Learned estimates of DFT results (not first-principles results)

We ran ML-PBEsol with spin–orbit coupling on cubic Tl-Pb compound Tl3Pb (#225) and found that its ρ(300 K) is 31.5 micro-ohm cm.
We ran ML-r2SCAN meta-GGA on orthorhombic MnTe3 (manganese telluride) (#63) and found that its ρ(300 K) is 62 micro-ohm cm.
We ran ML-r2SCAN meta-GGA on LaHfBi (P-4m2) and found that its ρ(300 K) is 59 micro-ohm cm.
When triclinic Rb-Ag-Mg compound RbAg2Mg3 (#2) is calculated with ML-r2SCAN meta-GGA, the ρ(300 K) is 20.2 micro-ohm cm.
We ran ML-r2SCAN meta-GGA on hexagonal Ni-Au-Ga-Sn compound Ni9Au6Ga2Sn (#191) and found that its ρ(300 K) is 12.4 micro-ohm cm.
We ran ML-r2SCAN meta-GGA on orthorhombic La2FeC (lanthanum iron carbide) (#71) and found that its ρ(300 K) is 55 micro-ohm cm.
When PdCu2Zn4 (I4/mmm) is calculated with ML-DFT (PBEsol), the ρ(300 K) is 7.8 micro-ohm cm.
We ran ML-r2SCAN meta-GGA on cubic titanium(IV) carbide (#225) and found that its ρ(300 K) is 12.1 micro-ohm cm.
When cubic NaAl5Ge (sodium aluminum germanide) (#227) is calculated with ML-PBEsol with spin–orbit coupling, the ρ(300 K) is 18.7 micro-ohm cm.
When tetragonal La4Ti7CoN9 (lanthanum titanium cobalt nitride) (#131) is calculated with ML-DFT (PBEsol), the ρ(300 K) is 49 micro-ohm cm.
We ran ML-DFT (PBEsol) on orthorhombic TaFe2B4 (tantalum iron boride) (#71) and found that its ρ(300 K) is 20.1 micro-ohm cm.
We ran ML-r2SCAN meta-GGA on Zr4SeO (Pnc2) and found that its ρ(300 K) is 153 micro-ohm cm.
When Ni4PtSe8 (C2/m) is calculated with ML-r2SCAN meta-GGA, the ρ(300 K) is 58 micro-ohm cm.
We ran ML-r2SCAN meta-GGA on V4C3 (C2/m) and found that its ρ(300 K) is 39.6 micro-ohm cm.
When monoclinic C10ErTa7Ti2V4 (#8) is calculated with ML-r2SCAN meta-GGA, the ρ(300 K) is 38.4 micro-ohm cm.
We ran ML-r2SCAN meta-GGA on cubic NNbSnTi6W4 (#221) and found that its ρ(300 K) is 52 micro-ohm cm.
We ran ML-r2SCAN meta-GGA on orthorhombic TiGe (titanium germanide) (#63) and found that its ρ(300 K) is 33.0 micro-ohm cm.
When Ag16Pd7IO4 (P4/nmm) is calculated with ML-DFT (PBEsol), the ρ(300 K) is 15.7 micro-ohm cm.
When monoclinic Fe-Co-Pd compound FeCo2Pd6 (#12) is calculated with ML-r2SCAN meta-GGA, the ρ(300 K) is 6.0 micro-ohm cm.
We ran ML-r2SCAN meta-GGA on trigonal Bi3Dy2Ni3Pt13Sn3 (#164) and found that its ρ(300 K) is 35.5 micro-ohm cm.
When orthorhombic HfSc2TiB5 (hafnium scandium titanium boride) (#63) is calculated with ML-r2SCAN meta-GGA, the ρ(300 K) is 21.2 micro-ohm cm.
We ran ML-r2SCAN meta-GGA on Hf4Zr12C15 (Im-3m) and found that its ρ(300 K) is 18.1 micro-ohm cm.
When tetragonal V-Co-Ga compound VCoGa5 (#123) is calculated with ML-r2SCAN meta-GGA, the ρ(300 K) is 27.9 micro-ohm cm.
When cubic FeCoAlGe (iron cobalt aluminum germanide) (#216) is calculated with ML-DFT (PBEsol), the ρ(300 K) is 10.3 micro-ohm cm.